Machine-learning estimates, not calculations

| crystal | space group | system | theory | remark | result |
|---|---|---|---|---|---|
| LaAlO3 | R-3c | mobile interstitial Ni [0], rhombohedral | estimated r2SCAN | - | activation energy for migration 1.14 eV |
| 3C-SiC | F-43m | nearest-neighbour pair of one I atom in place of a host C atom and interstitial Si | ML-estimated HSE06 | - | charge-neutral pair binding energy 0.68 eV |
| monoclinic HfO2 | - | Cu_i-O_i complex | surrogate HSE06 | shallow levels aren't counted | transition level above valence band (+2/0) 1.87 eV |
| zinc-blende InP | - | Ga occupying one In site as a nearest neighbour of one Mg atom in place of a host In atom | ML-predicted HSE06 | - | binding energy at E_F = the conduction band's bottom -0.01 eV |
| zircon-type ZrSiO4 | - | P occupying one Si site paired with Lu on the Zr sublattice at nearest-neighbour distance | ML-HSE06 | - | binding energy of the pair in charge state -2 -0.03 eV |
| GaN | P63mc | As migration by the interstitial mechanism, wurtzite, charge +5 | estimated r2SCAN | - | hopping barrier for long-range diffusion 2.03 eV |
| α-Al2O3 | - | Li at a site normally held by Al adjacent to the Fe_i defect | ML-HSE06 | shallow levels aren't counted | 0/-1 thermodynamic level below the CBM 3.85 eV |
| cubic BAs | F-43m | Mo_B substitution next to a vacant arsenic site | ML-predicted HSE06 | shallow levels aren't counted | position of the +2/+1 level above the VBM 0.22 eV |
| cubic In2O3 | - | boron at an indium site paired with gallium at an indium site | surrogate HSE06 | shallow levels aren't counted | +1/0 thermodynamic level (from VBM) 0.83 eV |
| β-Ga2O3 | - | complex of a single Mn atom replacing Ga and substitutional In on the Ga site at nearest-neighbour separation | ML-estimated HSE06 | shallow levels aren't counted | transition level above valence band (0/-1) 2.78 eV |
| diamond | - | As_C-Na_i pair | estimated HSE06 | - | binding energy (attraction positive) for As_C(+1) + Na_i(+1) → As_C–Na_i(+2) -1.29 eV |
| wurtzite AlN | P63mc | interstitial C next to interstitial Ni | ML-HSE06 | shallow levels aren't counted | ε(+4/+3) measured down from the conduction band edge 5.18 eV |
| silicon | - | Co interstitial beside substitutional O on the Si sublattice | estimated HSE06 | - | binding energy (positive if they attract) (O_Si(0) + Co_i(0) → O_Si–Co_i(0)) 1.6 eV |
| diamond-cubic Ge | Fd-3m | substitutional Pt on the Ge site adjacent to the Cr interstitial | estimated HSE06 | shallow levels aren't counted | 0/-1 ionization level above the VBM 0.73 eV |
| MgO | Fm-3m | N on O's site next to interstitial vanadium (V, which isn't a vacancy) | estimated DFT-HSE06 | shallow levels aren't counted | transition level above valence band (+2/+1) 2.95 eV |
| Hf0.5Zr0.5O2 in hafnia's polar orthorhombic form, with Hf and Zr in alternate (001) planes | - | C on Zr's site next to Ti on Hf's site | ML-estimated HSE06 | - | binding energy of the pair in charge state -5 0.01 eV |